{"compound": "TaSn3", "space_group": "I4/mmm", "method": "ML-r2SCAN", "unscreened plasma frequency [eV]": 4.23}
{"compound": "monoclinic CaMg2Mn2(CN2)5", "space_group": "C2/m", "method": "ML-r²SCAN+rVV10", "effective mass of electrons [m_e]": 1.78}